Approximate values: calculated results with some random noise added.

In the case of migration of the N interstitial in rhombohedral lithium metatantalate (3+ charge state), the Em in the (0 0 1) plane from approximate HSE06 is 1.1 eV.
System: Pbca zinc monoarsenide (010) with a P-6m2 tungsten carbide (10-11) overlayer (remark: this method failed a lab check: a barrier's change between two metals on one substrate); functional: approximate r²SCAN+rVV10 with HSE06 band edges; barrier height ΦBp: about 0.30 eV.
Estimated metastable (-1/0) acceptor level above the valence band for N on O's site next to N on O's site in rhombohedral LaAlO3 (R-3c) (approximate HSE06): about 2.88 eV.
Approximate r²SCAN with HSE06 band edges barrier height ΦBn for ScAg on CdSe(10-10) (remark: this method failed its lab check): 0.7 eV.
